{"compound": "monolayer WSSe (Se side down) on Ru(11-20)", "method": "ML-r2SCAN+rVV10", "work of adhesion W_adh for rigid separation [J/m^2]": 1.43}
{"compound": "ML h-BN contacted by NbSe2", "method": "ML-r2SCAN+rVV10", "work of adhesion W_adh for rigid separation [J/m^2]": 0.27}
{"compound": "ML α-In2Se3 (octahedral In down) contacted by Re(10-10)", "method": "ML-r2SCAN+rVV10", "work of adhesion W_adh for rigid separation [J/m^2]": 4.57}
{"compound": "ML PtS2 contacted by Ag(110)", "method": "ML-r2SCAN+rVV10", "work of adhesion W_adh for rigid separation [J/m^2]": 0.93}
{"compound": "ML WSSe (S side down) contacted by Hf(0001)", "method": "ML-r2SCAN+rVV10", "work of adhesion W_adh for rigid separation [J/m^2]": 2.71}
{"compound": "ML PtTe2 contacted by PtTe", "method": "ML-r2SCAN+rVV10", "work of adhesion W_adh for rigid separation [J/m^2]": 0.45}
{"compound": "ML GaTe contacted by Rh(100)", "method": "ML-r2SCAN+rVV10", "work of adhesion W_adh for rigid separation [J/m^2]": 1.64}
{"compound": "ML SnO contacted by Cu3Au(111)", "method": "ML-r2SCAN+rVV10", "work of adhesion W_adh for rigid separation [J/m^2]": 1.19}